Zr3Zn5Cu2Ge2Pb4 (Imma, orthorhombic) by ML-r²SCAN => interband ε2 (0.75 eV) 45.7